Estimates, from a fitted model

Columns: ML-estimated volume per atom [Å^3]; ML-estimated enthalpy of formation from the elements [eV atom⁻¹]; ML-estimated thermal conductivity κ [W/m·K]
LuRbSe3Zn: 27.8 -1.6 1.17
As4O3: 18.78 -0.9 2.45
CdRb2SnTe4 (I-42m): 35.8 -0.73 0.58
Ba2NaO5Ti2W2: 14.88 -2.3 1.97
AlClEuO4 (P-1): 14.42 -2.7 3.81
Na4(SO4)Se: 15.69 -1.7 1.42
AgNbO5Te: 14.17 -1.7 0.92
AgH2NO3: 11.27 -0.41 0.83
La2O4Sr: 16.68 -3.5 1.91
CsB3S5: 22.8 -0.76 2.46
Cl2Ga4H10S2Zn: 15.78 -0.37 1.84
Al3Cs3Sn: 37.8 -0.24 0.77
B2BeIr2: 9.82 -0.36 23.8
NbF2 (Fm-3m): 12.94 -2.5 4.68
Sn2BrF3 (Cmcm): 21.3 -2.0 0.94
Ba2MnO4: 15.75 -2.7 1.65
AlO6RbSi2: 14.49 -3.1 2.82
I2N4S3 (P-1): 22.7 0.49 2.23
Sm2Pt2In: 22.5 -1.1 16.7
RbGaF4: 14.89 -3.1 2.55
AuGdNi: 18.92 -0.56 16.3
BiO6RbZr2: 14.77 -2.8 1.73
Bi2MgO6Pd: 12.65 -1.4 2.10
Gd2GeO5: 14.13 -3.2 2.79
NaSbSe2F6 (C2/c): 17.77 -2.0 0.97
Ce3Ga23Si11: 18.41 -0.23 15.9
In2S5: 23.5 -0.51 1.37
BrLaO9V2: 14.71 -2.1 1.53
Br4K3O3PZn: 25.3 -2.0 0.68
LiZnS3.8PO0.2: 20.9 -0.9 2.06
KGe2H12C3: 11.84 -0.14 1.83
BiPbTb: 29.2 -0.69 9.9